Properties predicted by machine learning for real and hypothetical materials (not calculations)

crystal	symmetry	case	functional	remark	result
a-Si28.5La3Ta2O66.5	-	-	ML-DFT-r2SCAN	a learned potential made the glass	ΔE_f -2.99 eV atom⁻¹
cubic Ba2GaTeI2O7	P2_13	(100) surface plane	ML-DFT-r2SCAN	-	ionization energy 4.79 eV